compound & symmetry & functional & permittivity at 633 nm (ε2) \\
\hline
HfRh$_2$B$_2$ & I4/mmm & ML-r²SCAN & 23 \\